Machine-learning estimates:

We ran ML-r2SCAN+rVV10 on amorphous Mg96Zr4 oxynitride with 7% N (remark: a learned potential made the glass) and found that its energy of formation is -2.7 eV per atom.

When amorphous Nb47Sr39K9P5 oxide is calculated with ML-r2SCAN+rVV10 (remark: a learned potential made the glass), the energy of formation is -3.1 eV per atom.

We ran ML-r2SCAN+rVV10 on amorphous Hf83Mo17 oxynitride with 14% N (remark: a learned potential made the glass) and found that its energy of formation is -3.2 eV per atom.

When Cu–Zr–C glass (82 at.% Cu, 10 at.% Zr and 8 at.% C) is calculated with ML-r²SCAN (remark: a learned potential made the glass), the energy of formation is 0.1 eV per atom.

When amorphous BaAlHfOx (Ba:Al:Hf = 45:43:12) is calculated with ML-r2SCAN+rVV10 (remark: a learned potential made the glass), the energy of formation is -3.3 eV per atom.

When amorphous Si72H28 at 2.191 g/cm³ is calculated with ML-r2SCAN+rVV10 (remark: a learned potential made the glass), the energy of formation is 0.2 eV per atom.

We ran ML-r2SCAN+rVV10 on amorphous aluminum gallium oxide (Al₀.₈₉Ga₀.₁₁O₁.₅) (remark: a learned potential made the glass) and found that its energy of formation is -3.1 eV per atom.

We ran ML-r2SCAN+rVV10 on amorphous Fe–Sb–Te–S (3 at.% Fe, 51 at.% Sb, 17 at.% Te and 29 at.% S) (remark: a learned potential made the glass) and found that its energy of formation is -0.1 eV per atom.

When amorphous Ge30Sb13As10Te47 is calculated with ML-r2SCAN+rVV10 (remark: a learned potential made the glass), the energy of formation is 0.1 eV per atom.

We ran ML-r2SCAN+rVV10 on amorphous Sn70Zn22Se8 oxide (remark: a learned potential made the glass) and found that its energy of formation is -1.7 eV per atom.

When amorphous SiSrZnOx (Si:Sr:Zn = 57:34:9) is calculated with ML-r2SCAN+rVV10 (remark: a learned potential made the glass), the energy of formation is -3.0 eV per atom.

When amorphous Hf-Lu-O-N (cation ratio Hf:Lu = 57:43, N/(N+O) = 0.64) is calculated with ML-r2SCAN+rVV10 (remark: a learned potential made the glass), the energy of formation is -2.4 eV per atom.

We ran ML-r2SCAN+rVV10 on amorphous Nb–Y–S (40 at.% Nb, 38 at.% Y and 22 at.% S) (remark: a learned potential made the glass) and found that its energy of formation is -0.7 eV per atom.

We ran ML-r2SCAN+rVV10 on Ti–B glass (88 at.% Ti and 12 at.% B, 3.084 g/cm3) (remark: a learned potential made the glass) and found that its energy of formation is 0.2 eV per atom.

We ran ML-r²SCAN on Co–Hf glass (78 at.% Co and 22 at.% Hf) (remark: a learned potential made the glass) and found that its energy of formation is -0.1 eV per atom.

When amorphous Sn42Sb31Zn27 oxide is calculated with ML-r2SCAN+rVV10 (remark: a learned potential made the glass), the energy of formation is -1.7 eV per atom.

We ran ML-r2SCAN+rVV10 on amorphous Ga–Sn–Se (37 at.% Ga, 20 at.% Sn and 43 at.% Se) (remark: a learned potential made the glass) and found that its energy of formation is -0.4 eV per atom.

When amorphous B-O-N (N/(N+O) = 0.19) is calculated with ML-r2SCAN+rVV10 (remark: a learned potential made the glass), the energy of formation is -2.2 eV per atom.

We ran ML-r2SCAN+rVV10 on amorphous Y–N (34 at.% Y and 66 at.% N, 2.782 g/cm3) (remark: a learned potential made the glass) and found that its energy of formation is -1.3 eV per atom.

We ran ML-r2SCAN+rVV10 on amorphous Si90W7B3 oxynitride with 79% N (remark: a learned potential made the glass) and found that its energy of formation is -1.4 eV per atom.

When amorphous Ga–Si–Sb–S (11 at.% Ga, 5 at.% Si, 42 at.% Sb and 42 at.% S) is calculated with ML-r2SCAN+rVV10 (remark: a learned potential made the glass), the energy of formation is -0.3 eV per atom.

When amorphous Si–N–F (13 at.% Si, 32 at.% N and 55 at.% F, 1.864 g/cm3) is calculated with ML-r2SCAN+rVV10 (remark: a learned potential made the glass), the energy of formation is -1.8 eV per atom.

When Zr–Nb–B glass (44 at.% Zr, 20 at.% Nb and 36 at.% B) is calculated with ML-r²SCAN (remark: a learned potential made the glass), the energy of formation is -0.3 eV per atom.

We ran ML-r2SCAN+rVV10 on amorphous Fe75Al13Lu12 oxide (remark: a learned potential made the glass) and found that its energy of formation is -2.5 eV per atom.